Estimated by a model fitted to DFT

Calculations on Al on the Hf sublattice directly beside the Lu_Hf substitutional defect in o-HfO2 in Pca21 with ML-estimated HSE06 (remark: shallow levels aren't counted) yield an energy of the +2/+1 transition above the valence band top of 0.39 eV.